# Properties predicted by machine learning for real and hypothetical materials

Q: What does ML-DFT-HSE06 give for monoclinic IrK3LiO4 (space group #15)?
A: The predicted band gap is 2.54 eV.

Task: estimate the ML-DFT-HSE06 result for monoclinic Ag2CsF2I (space group #11).
Answer: predicted band gap 2.93 eV

Task: estimate the ML-DFT-HSE06 result for orthorhombic C9H9ClO (space group #43).
Answer: predicted band gap 4.35 eV

Q: What does ML-GW (G0W0 from r²SCAN) give for orthorhombic Pb5S15Ti4Zr (space group #35)?
A: The predicted band gap is 1.55 eV.

Q: What does ML-DFT-HSE06 give for TiO(NO3)2 (space group Pbcm)?
A: The predicted band gap is 3.98 eV.

Q: What does ML-DFT-HSE06 give for orthorhombic NiSe5Y7 (space group #63)?
A: The predicted band gap is 0.00 eV.

Task: estimate the ML-DFT-HSE06 result for MnBeVO5 (space group Pnma).
Answer: predicted band gap 2.78 eV

Q: What does ML-DFT-HSE06 give for trigonal Cl2EuH2O2Sr (space group #156)?
A: The predicted band gap is 2.42 eV.

Q: What does ML-G0W0 with spin-orbit coupling give for CN (space group P63mc)?
A: The predicted band gap is 6.34 eV.

Task: estimate the ML-DFT-HSE06 result for monoclinic Ba3N2O12Si2Sn4 (space group #11).
Answer: predicted band gap 3.22 eV

Task: estimate the ML-DD-RSH-CAM with spin-orbit coupling result for MgCd3S4 (space group P-43m).
Answer: predicted band gap 3.39 eV

Q: What does ML-DFT-HSE06 give for orthorhombic Sb2Se4Sr (space group #63)?
A: The predicted band gap is 0.42 eV.

Q: What does ML-DFT-HSE06 give for tetragonal Al10CaTe20Zn4 (space group #82)?
A: The predicted band gap is 2.57 eV.

Task: estimate the ML-DFT-HSE06 result for trigonal BiLiS4Si (space group #156).
Answer: predicted band gap 1.48 eV

Q: What does ML-HSE06 with spin-orbit coupling give for orthorhombic In2K2O6Pb (space group #63)?
A: The predicted band gap is 2.95 eV.

Task: estimate the ML model of an optimally tuned hybrid with spin-orbit coupling result for orthorhombic AuDyO3 (space group #57) (remark: 4f levels left out).
Answer: predicted band gap 3.85 eV

Q: What does ML-DFT-HSE06 give for rhombohedral K2O6RhTi (space group #148)?
A: The predicted band gap is 1.14 eV.

Q: What does ML-DFT-HSE06 give for monoclinic B10BeC4 (space group #5)?
A: The predicted band gap is 2.24 eV.

Q: What does ML-DFT-HSE06 give for Cs2Cd3SnP4 (space group Cm)?
A: The predicted band gap is 0.38 eV.

Task: estimate the ML-DFT-HSE06 result for tetragonal Ca2F7K3 (space group #139).
Answer: predicted band gap 8.30 eV

Task: estimate the ML-DFT-HSE06 result for monoclinic Au2Br11Rb3 (space group #14).
Answer: predicted band gap 2.22 eV

Q: What does ML-HSE06+D3 give for monoclinic BiGa11S36Y12 (space group #6)?
A: The predicted band gap is 2.70 eV.

Task: estimate the ML-HSE06 with spin-orbit coupling result for Ti12Sb3Te (space group Pmmm).
Answer: predicted band gap 0.00 eV

Q: What does ML-DFT-HSE06 give for CaScCuSi2Se3S4 (space group Cmcm)?
A: The predicted band gap is 2.51 eV.

Q: What does ML-DD-RSH-CAM give for orthorhombic LiNdS2 (space group #52) (remark: 4f levels left out)?
A: The predicted band gap is 3.03 eV.

Task: estimate the ML-DFT-HSE06 result for cubic CaF6Pb (space group #225).
Answer: predicted band gap 6.10 eV

Task: estimate the ML-DFT-HSE06 result for LiAlTaO3F3 (space group Ima2).
Answer: predicted band gap 6.12 eV

Task: estimate the ML-DFT-HSE06 result for rhombohedral HMg2N (space group #166).
Answer: predicted band gap 3.42 eV

Task: estimate the ML-HSE06+D3 result for CsCuInAs2 (space group P21/c).
Answer: predicted band gap 0.00 eV

Task: estimate the ML-DFT-HSE06 result for Ca3ZnO4 (space group Pm-3m).
Answer: predicted band gap 3.12 eV

Task: estimate the ML-DFT-HSE06 result for cubic AlIrSi2 (space group #225).
Answer: predicted band gap 0.00 eV

Q: What does ML-DFT-HSE06 give for monoclinic GeO13Sc2Ti4 (space group #12)?
A: The predicted band gap is 4.04 eV.